Estimates, from a fitted model

For each compound: ML-estimated total thermal conductivity [W m⁻¹ K⁻¹]; ML-estimated enthalpy of formation [eV/at.]; ML-estimated bulk modulus [GPa]; ML-estimated Debye θ [K]; ML-estimated melting point [kelvin]
Rb$_3$PO$_4$ is 1.1 -2.48 36.6 248 1258
Zn$_{0.25}$Hg$_{0.75}$Se (F$\bar{4}$3m, No. 216) is 1.1 -0.36 54 167 1109
CaLiGaF6 is 3.7 -3.47 63 432 1170
TiBSe3 is 2.9 -0.82 45.5 256 1249
Ni$_{0.13}$Fe$_{0.87}$B is 14 -0.34 243 707 1729
BaNi1.3Co0.7As2 is 13 -0.70 66 259 1401
Eu$_2$Ag$_3$P$_5$S$_{12}$ is 1.0 -0.73 30.6 209 971
TiSbRh is 14 -0.88 139 332 1792
CrAgTe2 is 0.64 -0.32 45.6 143 1119
NdHO$_2$ is 3.1 -2.81 94 362 1533
Na$_2$GaNdF$_8$ is 2.1 -3.50 60 343 1060
Cs2Si2Ag4Te7 is 0.32 -0.42 20.2 125 888
Cu4YbB3O10 is 3.6 -2.03 94 429 1423
KFeSi is 5.8 -0.10 29.2 272 1069
NbCu$_3$Te$_{3.96}$Se$_{0.04}$ is 3.0 -0.34 34.8 213 1242
InAsSe$_3$ is 0.9 -0.36 32.5 184 821
RhMoP is 8 -0.63 240 415 1816
MoS0.82Se1.18 is 34 -0.88 50.0 273 1473
FeTeAs2 is 4.8 -0.21 67 280 1071
Li$_4$TiS$_4$ is 2.7 -1.51 31.4 371 1186
CaCu$_2$SnSe$_4$ is 1.2 -0.78 44.9 211 1088
Na$_2$ZrTeO$_6$ (R3, No. 146) is 3.6 -2.31 130 562 1783
Li$_6$Mn$_2$Ag$_3$I$_{13}$ is 0.59 -0.95 18.7 124 693
FeSiP is 13 -0.48 153 687 1508